Fr₂ZrMo₃O₁₂ [R-3m, No. 166] by ML-r2SCAN -> r2SCAN gap without SOC 2.91 eV
C₆H₅MgOS [P2₁2₁2₁, No. 19] by ML-r2SCAN -> r2SCAN gap without SOC 3.29 eV
Cs2NiCo2Se6 [C2/m] by ML-r2SCAN -> r2SCAN gap without SOC 0.33 eV
Rb₄S₃ [P2₁/m, No. 11] by ML-r2SCAN -> r2SCAN gap without SOC 1.98 eV
C₃₄H₃₂N₂S₂ [P-1, No. 2] by ML-r2SCAN -> r2SCAN gap without SOC 1.73 eV
Ca₂ScO₃Br [P4/nmm, No. 129] by ML-r2SCAN -> r2SCAN gap without SOC 4.66 eV
C₂H₄O₂N₂ [P2₁/c, No. 14] by ML-r2SCAN -> r2SCAN gap without SOC 3.63 eV
digold trisulfide [P-3m1, No. 164] by ML-r2SCAN -> r2SCAN gap without SOC 0.40 eV
CdPb(LaO₃)₂ [R-3, No. 148] by ML-r2SCAN -> r2SCAN gap without SOC 2.17 eV
Y₂WPt₆O₁₈ [P3c1, No. 158] by ML-r2SCAN -> r2SCAN gap without SOC 1.68 eV
Ruddlesden–Popper NaNdTiO₄ [P4/nmm, No. 129] by ML-r2SCAN (remark: 4f levels left out) -> r2SCAN gap without SOC 3.09 eV
VWReS₆ [P6₃/m, No. 176] by ML-r2SCAN -> r2SCAN gap without SOC 0.66 eV
AgSbO2 [Pnma] by ML-r2SCAN -> r2SCAN gap without SOC 1.99 eV
Ca2ScSbN4 [P2/m] by ML-r2SCAN -> r2SCAN gap without SOC 1.34 eV
KVO₃·H₂O [Pnma, No. 62] by ML-r2SCAN -> r2SCAN gap without SOC 3.66 eV
Sr₃GdV₃O₁₂ [Cm, No. 8] by ML-r2SCAN -> r2SCAN gap without SOC 3.68 eV
Cs₄AgI₃ [P4/mmm, No. 123] by ML-r2SCAN -> r2SCAN gap without SOC 1.75 eV
Fr₂GeF₆ [P-3m1, No. 164] by ML-r2SCAN -> r2SCAN gap without SOC 6.99 eV
K₃La(AsO₄)₂ [P-3m1, No. 164] by ML-r2SCAN -> r2SCAN gap without SOC 4.80 eV
Tl₂PbZrO₄ [C2/c, No. 15] by ML-r2SCAN -> r2SCAN gap without SOC 1.39 eV
Sn3I4Br2 [P-3m1] by ML-r2SCAN -> r2SCAN gap without SOC 1.88 eV
C₃H₅BrN₂O [P2₁/c, No. 14] by ML-r2SCAN -> r2SCAN gap without SOC 4.39 eV
Rb₃AlP₂ [Ibam, No. 72] by ML-r2SCAN -> r2SCAN gap without SOC 1.12 eV
sodium metaaluminate [P4₁2₁2, No. 92] by ML-r2SCAN -> r2SCAN gap without SOC 4.53 eV